| Crystal | Space group | Case | Functional | Remark | Result |
|---|---|---|---|---|---|
| NaNbO3 (sodium niobium oxide) | #57 | - | ML-r²SCAN | - | hole effective mass 3.01 m0 |
| GaCu | #198 | Ga_Cu + Cu_Ga antisite pair, charge: 0 | ML-r²SCAN | - | antisite pair formation energy (nearby sites) 0.70 eV |
| LiMgAs | P4/nmm | Mg and Li on each other's sites, charge: 0 | ML-r²SCAN | - | antisite pair formation energy (nearby sites) 0.85 eV |
| Lu2Tm3Ru2 | P-1 | (310) surface | ML-r²SCAN | - | WF 3.13 eV |
| BaGeP | #129 | neutral Ba vacancy defect, barium-rich environment | ML-r2SCAN+rVV10 | - | defect formation energy 4.08 eV |
| amorphous C80H14Si6 at 2.531 g/cm³ | - | - | ML-r2SCAN+rVV10 | a learned potential made the glass | tensile modulus 324 GPa |
| BiInO3 | P4mm | - | ML-HSE06 | - | electronic dielectric constant 4.94 |
| Al0.55La0.37Si0.06Ti0.02O1.54 glass | - | - | an ML model of a learned potential | - | mass density ρm 4.36 g/cm^3 |
| Pd5Pt | Cmmm | - | ML-r²SCAN | - | G 57 GPa |
| RhGa/AlGaAs2(110) metal-semiconductor junction | - | - | ML-r2SCAN with HSE06 band edges | this method failed a lab check | ΦBn 0.92 eV |
| Ti5Si4(001) (P41212) contact to AlP(100) (F-43m) | - | - | ML-r2SCAN+rVV10 with HSE06 band edges | this method failed a lab check | ΦBn 0.83 eV |
| (100)-oriented InPdCa surface | #57 | - | ML-r²SCAN | - | E_surf 0.89 J/m^2 |
| Ni2CoMoO6 | Cc | - | ML-r2SCAN+U | - | bulk modulus B0 162 GPa |
| Sr5Sb2Te2 | #64 | 300 K | ML-r2SCAN+rVV10 | - | phonon thermal conductivity of the isotopically pure crystal 0.98 W/m-K |
| Re2Pu2RaBa3O12 | #1 | - | ML-r²SCAN | - | average electron effective mass 9.7 m0 |
| InC | P-3m1 | - | ML-r²SCAN | - | average linear thermal expansivity at room temperature 11.3 ×10⁻⁶ K⁻¹ |
| YGa2/c-BN(110) metal-semiconductor junction | - | - | ML-r2SCAN with HSE06 band edges | this method failed a lab check | ΦBn 2.51 eV |
| C8H5CrNO3 | #14 | - | ML-r2SCAN+rVV10 | - | G 6.1 GPa |
| Ta10Zr3Hf5N14 | #12 | - | ML-r²SCAN | - | predicted Eg 0.00 eV |
| solid solution of iron in gold at a temperature of 400 K | - | - | ML-r²SCAN | - | Gibbs free energy of grain boundary segregation -0.09 eV |
| PbLaS3 | #62 | - | ML-r²SCAN | - | unscreened plasma frequency 1.96 eV |
| glassy Ni0.67Si0.26Ti0.07 | - | - | ML-r²SCAN | a learned potential made the glass | material density 7.39 g/cm^3 |
| (131)-oriented TaGa2SbO8 surface | #65 | - | ML-r²SCAN | - | ionisation energy 7.67 eV |
| FeSc3N | #74 | neutral N vacancy defect, nitrogen-rich environment | ML-r²SCAN | - | defect formation energy 4.31 eV |